According to ML-HSE06 + spin-orbit coupling, the MgS0.3125Te0.6875/Hg0.3125Mg0.6875Se0.25Te0.75 heterojunction (substrate: MgSe0.1875Te0.8125(110)) (remark: this method failed a lab check) has a conduction band offset of Hg0.3125Mg0.6875Se0.25Te0.75 with respect to MgS0.3125Te0.6875 of -0.6 eV. According to an ML model of a learned potential, amorphous Si49Mg40Sc11 oxynitride with 22% N has a mass density ρm of 2.9 g/cc.